A fitted model's guesses for real and hypothetical materials (not calculations).

ML-r2SCAN predicts that the interface between crystalline Nb3HfN4 and amorphous HfO2 (remark: a learned potential made the glass; this method failed a lab check) has an effective work function (EWF) of 3.73 eV.

ML-r2SCAN gives the interface between HfBa and amorphous SiO2 (remark: a learned potential made the glass; this method failed a lab check) an effective work function (EWF) of 2.80 eV.

ML-r2SCAN gives the interface between crystalline MoTaN2 and amorphous Al2O3, with 7 O/nm² at the interface (remark: a learned potential made the glass; this method failed a lab check) an effective work function (EWF) of 5.63 eV.

ML-r2SCAN predicts that crystalline Ti3HfN4 on amorphous HfSiO4 with 7 O/nm² between them (remark: a learned potential made the glass; this method failed a lab check) has an effective work function (EWF) of 5.61 eV.

ML-r2SCAN predicts that the interface between crystalline HfOs and amorphous HfO2, with 2 O/nm² at the interface (remark: a learned potential made the glass; this method failed a lab check) has an effective work function (EWF) of 3.85 eV.

ML-r2SCAN gives the interface between largely disordered NbMg and amorphous HfO2 (remark: a learned potential made the glass; this method failed a lab check) an effective work function (EWF) of 3.46 eV.

ML-r2SCAN gives the interface between Ag3Ta and amorphous SiO2 (remark: a learned potential made the glass; this method failed a lab check) an effective work function (EWF) of 3.91 eV.

ML-r2SCAN predicts that OsAl on amorphous ZrO2 (remark: a learned potential made the glass; this method failed a lab check) has an effective work function (EWF) of 3.90 eV.